Machine-learning estimates, not calculations

{"formula": "F-43m BeS(110) on top of I4_1/a CaZnF4(101)", "xc": "ML-r2SCAN+rVV10", "work of separation W_sep [J m-2]": 1.52}
{"formula": "P63/mmc MgMoN2(0001) on Pnma Ca2GeO4(010)", "xc": "ML-r2SCAN+rVV10", "work of separation W_sep [J m-2]": 2.24}
{"formula": "Fm-3m MgO(100) on top of Pnma Ca2GeO4(100)", "xc": "ML-r2SCAN+rVV10", "work of separation W_sep [J m-2]": 0.63}
{"formula": "P63mc CdBr2(0001) on Pbam Ca2SnO4(101)", "xc": "ML-r2SCAN+rVV10", "work of separation W_sep [J m-2]": 0.32}
{"formula": "P4/mbm YB4(100) on top of Pnma PtSi(100)", "xc": "ML-r2SCAN+rVV10", "work of separation W_sep [J m-2]": 3.3}
{"formula": "I-42m Cu2CdSnS4(001) on F-43m GaP(110)", "xc": "ML-r2SCAN+rVV10", "work of separation W_sep [J m-2]": 0.48}
{"formula": "P-6m2 TaN(11-20) on top of P-42_1c Pd4Se(100)", "xc": "ML-r2SCAN+rVV10", "work of separation W_sep [J m-2]": 4.05}
{"formula": "Immm CsS(011) on top of R-3m MgCN2(01-12)", "xc": "ML-r2SCAN+rVV10", "work of separation W_sep [J m-2]": 0.26}
{"formula": "Pmmn Cu3Al(001) on top of I4/mmm ZrAl3(001)", "xc": "ML-r2SCAN+rVV10", "work of separation W_sep [J m-2]": 2.97}
{"formula": "Pm-3m Po(100) on top of Cmc2_1 MoP2(010)", "xc": "ML-r2SCAN+rVV10", "work of separation W_sep [J m-2]": 0.85}
{"formula": "Fd-3m LaPt2(100) on Fm-3m ThN(100)", "xc": "ML-r2SCAN+rVV10", "work of separation W_sep [J m-2]": 2.18}
{"formula": "P6/mmm SrAg5(0001) on top of P6_3/mmc Pm(0001)", "xc": "ML-r2SCAN+rVV10", "work of separation W_sep [J m-2]": 2.25}
{"formula": "P4_2/mnm GeO2(110) on top of I4/mmm BaO2(001)", "xc": "ML-r2SCAN+rVV10", "work of separation W_sep [J m-2]": 0.65}
{"formula": "Ga(010) on YF3(010) (β-YF3 structure)", "xc": "ML-r2SCAN+rVV10", "remark": "this method failed a lab check: a work of adhesion's change between two substrates", "work of separation W_sep [J m-2]": 0.25}
{"formula": "Pm-3m FeRh(110) on top of Fm-3m Be2C(111)", "xc": "ML-r2SCAN+rVV10", "remark": "this method failed a lab check: work of separation", "work of separation W_sep [J m-2]": 2.13}
{"formula": "Pnma PdGe(111) on top of R-3m LiPb(11-20)", "xc": "ML-r2SCAN+rVV10", "work of separation W_sep [J m-2]": 1.61}
{"formula": "Fm-3m CoSi2(110) on top of F-43m GaP(100)", "xc": "ML-r2SCAN+rVV10", "remark": "this method failed a lab check: work of separation", "work of separation W_sep [J m-2]": 2.07}
{"formula": "Pm-3m YPt3(100) on top of I4/m Nb4N5(100)", "xc": "ML-r2SCAN+rVV10", "work of separation W_sep [J m-2]": 2.86}
{"formula": "P63/mmc Co(0001) on I41md TaP(103)", "xc": "ML-r2SCAN+rVV10", "work of separation W_sep [J m-2]": 3.74}
{"formula": "P63/mmc Mg(10-10) on Cmcm Hf3AlN(001)", "xc": "ML-r2SCAN+rVV10", "work of separation W_sep [J m-2]": 2.24}
{"formula": "P63/mmc Ru(10-11) on Pm-3m YbPd(111)", "xc": "ML-r2SCAN+rVV10", "work of separation W_sep [J m-2]": 3.38}
{"formula": "R-3c InF3(10-11) on Pnna GeAsSe(001)", "xc": "ML-r2SCAN+rVV10", "work of separation W_sep [J m-2]": 0.33}
{"formula": "I4/mmm NbGa3(001) on top of Fd-3m La2Sn2O7(100)", "xc": "ML-r2SCAN+rVV10", "remark": "this method failed a lab check: work of separation", "work of separation W_sep [J m-2]": 1.43}
{"formula": "R-3m PtCoO2(11-20) on Pm-3m LaSn3(111)", "xc": "ML-r2SCAN+rVV10", "work of separation W_sep [J m-2]": 2.41}
{"formula": "Cd(0001)/NiGe(011) stack", "xc": "ML-r2SCAN+rVV10", "remark": "this method has passed no lab check, and failed one on pairs that react", "work of separation W_sep [J m-2]": 1.41}
{"formula": "P2_1/m TaSe3(10-2) on top of Pm-3n Mo3Ge(100)", "xc": "ML-r2SCAN+rVV10", "work of separation W_sep [J m-2]": 2.17}
{"formula": "Al(111)/α-silicon nitride-type Si3N4(10−10) stack", "xc": "ML-r2SCAN+rVV10", "remark": "this method failed its lab check", "work of separation W_sep [J m-2]": 2.56}
{"formula": "Im-3m W(110) on top of P2/c ScTaO4(11-1)", "xc": "ML-r2SCAN+rVV10", "remark": "this method failed a lab check: work of separation", "work of separation W_sep [J m-2]": 1.86}
{"formula": "P-6m2 MoC(11-20) on P4mm PbTiO3(100)", "xc": "ML-r2SCAN+rVV10", "remark": "this method failed a lab check: work of separation", "work of separation W_sep [J m-2]": 2.18}
{"formula": "Pm-3m TiIr3(110) on P-3m1 Sc2C(01-11)", "xc": "ML-r2SCAN+rVV10", "work of separation W_sep [J m-2]": 4.07}
{"formula": "Pm-3m RuAl(110) on top of P4/nmm LaOBr(001)", "xc": "ML-r2SCAN+rVV10", "remark": "this method failed a lab check: work of separation", "work of separation W_sep [J m-2]": 0.47}
{"formula": "Cmcm ZrSi2(010) on top of Pm-3n Nb3Te(100)", "xc": "ML-r2SCAN+rVV10", "work of separation W_sep [J m-2]": 4.38}